Calculated results with some random noise added

Na_i diffusion in zincblende BN (1+ charge state) was studied in approximate r2SCAN, where its migration barrier in all three dimensions equals 2.28 eV.
Vacancy-assisted diffusion of substitutional Al on Y sites in bixbyite Y2O3 (3- charge state) was studied in approximate HSE06, where its migration barrier in all three dimensions equals 1.89 eV.
Si migration by the interstitial mechanism in WS2 (P63/mmc) (bulk 2H, charge +2) was studied in approximate HSE06 (remark: r2SCAN's barrier changed by -0.11 eV from the smaller supercell to the larger, so it may not be converged in the cell's size), where its barrier to migration along the (0 0 1) plane equals 0.91 eV.
Within approximate r2SCAN, vacancy-assisted diffusion of substitutional S on Si sites in 4H-SiC (2- charge state) is found to have a barrier to migration along the (0 0 1) plane of 4.62 eV.